Within ML-r2SCAN+rVV10 with HSE06 band edges, Pm-3m LiTl(110) on C2/m ZnV2O6(10-1) (remark: this method failed a lab check) is found to have an n-type Schottky barrier height of 0.49 eV.

Within ML-r2SCAN+rVV10 with HSE06 band edges, ScPt(111) deposited on Bi₂Te₃(0001) (remark: this method failed a lab check) is found to have an n-type Schottky barrier height of -0.65 eV.

Within ML-r2SCAN+rVV10 with HSE06 band edges, ZrTe(101̄0) deposited on YF₃(010) (remark: this method failed a lab check) is found to have an n-type Schottky barrier height of 4.23 eV.

Within ML-r2SCAN+rVV10 with HSE06 band edges, LaB₆(111) deposited on SrS(100), coincidence cell 2 (remark: this method failed a lab check) is found to have an n-type Schottky barrier height of 1.14 eV.

Within ML-r2SCAN+rVV10 with HSE06 band edges, Pt(111) deposited on In₂S₃(001) (remark: this method failed a lab check) is found to have an n-type Schottky barrier height of 0.09 eV.

Within ML-r2SCAN+rVV10 with HSE06 band edges, Nb₃Si(100) deposited on InS(100) (remark: this method failed a lab check) is found to have an n-type Schottky barrier height of 0.27 eV.

Within ML-r2SCAN+rVV10 with HSE06 band edges, Ti₂AlC(0001) deposited on ZnTe(100) (remark: this method failed a lab check) is found to have an n-type Schottky barrier height of 1.12 eV.

Fm-3m TiN(100) on Pnma SrSnO3(001) was studied in ML-r2SCAN+rVV10 with HSE06 band edges (remark: this method failed a lab check), where its n-type Schottky barrier height equals -0.11 eV.

Mo₂N(100) deposited on Ga₃PO₇(112̄0), coincidence cell 2 was studied in ML-r2SCAN+rVV10 with HSE06 band edges (remark: this method failed a lab check), where its n-type Schottky barrier height equals 1.42 eV.

Within ML-r2SCAN+rVV10 with HSE06 band edges, Pm-3n V3Sn(111) on I41/a BaAu2O4(100) (remark: this method failed a lab check) is found to have an n-type Schottky barrier height of 1.03 eV.

Ni₂In₃(011̄1) deposited on Cu₂ZnGeSe₄(001) was studied in ML-r2SCAN+rVV10 with HSE06 band edges (remark: this method failed a lab check), where its n-type Schottky barrier height equals 0.09 eV.

Within ML-r2SCAN+rVV10 with HSE06 band edges, Bi₄Se₃(0001) deposited on NbBO₄(110) (remark: this method failed a lab check) is found to have an n-type Schottky barrier height of 0.43 eV.

P63/mmc Ru(10-10) on Fm-3m KCl(100), fit 2 was studied in ML-r2SCAN+rVV10 with HSE06 band edges (remark: this method failed a lab check), where its n-type Schottky barrier height equals 2.14 eV.

Y₂C(101̄4) deposited on BaMg₂As₂(101̄1), coincidence cell 3 was studied in ML-r2SCAN+rVV10 with HSE06 band edges (remark: this method failed a lab check), where its n-type Schottky barrier height equals 0.11 eV.

ScNi₂(111) deposited on GaP(110) was studied in ML-r2SCAN+rVV10 with HSE06 band edges (remark: this method failed a lab check), where its n-type Schottky barrier height equals 1.13 eV.

Within ML-r2SCAN+rVV10 with HSE06 band edges, CoSi₂(110) deposited on KMgF₃(100) (remark: this method failed a lab check) is found to have an n-type Schottky barrier height of 4.83 eV.

Within ML-r2SCAN+rVV10 with HSE06 band edges, WN(101̄0) deposited on SrGa₄O₇(110) (remark: this method failed a lab check) is found to have an n-type Schottky barrier height of 0.76 eV.

P-3m1 Sc2C(01-11) on Pnma Mg2SiO4(100) was studied in ML-r2SCAN+rVV10 with HSE06 band edges (remark: this method failed a lab check), where its n-type Schottky barrier height equals 1.52 eV.

Within ML-r2SCAN+rVV10 with HSE06 band edges, Fe₂B(001) deposited on TlCl(100) (remark: this method failed a lab check) is found to have an n-type Schottky barrier height of 0.89 eV.

Within ML-r2SCAN+rVV10 with HSE06 band edges, YH₂(110) deposited on 4H SiC(112̄0) (remark: this method failed a lab check) is found to have an n-type Schottky barrier height of 1.47 eV.

RuAl(110) deposited on Rb₂ZnCl₄(010) was studied in ML-r2SCAN+rVV10 with HSE06 band edges (remark: this method failed a lab check), where its n-type Schottky barrier height equals 1.87 eV.

Within ML-r2SCAN+rVV10 with HSE06 band edges, Al(110) deposited on KCl(100) (remark: this method failed a lab check) is found to have an n-type Schottky barrier height of 2.24 eV.

HfC(100) deposited on CaMg₂Sb₂(0001), coincidence cell 3 was studied in ML-r2SCAN+rVV10 with HSE06 band edges (remark: this method failed a lab check), where its n-type Schottky barrier height equals 1.09 eV.

Mg(0001) deposited on ZnCN₂(110) was studied in ML-r2SCAN+rVV10 with HSE06 band edges (remark: this method failed a lab check), where its n-type Schottky barrier height equals 2.16 eV.